Estimates only: a machine-learned model predicted what each named method would give, and no value below is a calculation or measurement. Some random noise has been added.

The ML-r²SCAN value of the relaxed interfacial work of separation for the Co(0001)/In₂O₃(011̄2) (corundum type) junction incorporating boron impurities at 1.0e15 cm⁻² (remark: not checked against measurements) is 2.4 J/m^2.
The ML-r²SCAN value of the relaxed film-substrate work of separation for a layer of W(110) on a substrate of orthorhombic perovskite-type LaScO₃(100) with carbon at an areal density of 8.7 nm^-2 sandwiched between them (remark: not checked against measurements) is 0.72 J/m^2.
The ML-HSE06 value of the binding energy (positive if they attract) (between neutral defects) for the (Cd_Si–Ta_Ge) defect complex in zincblende SiGe (#216, alloy in an ordered configuration) is 1.44 eV.
Entry for the PIn2V complex in Si (remark: all defects neutral): ML-HSE06 cumulative binding energy = 5.3 eV.
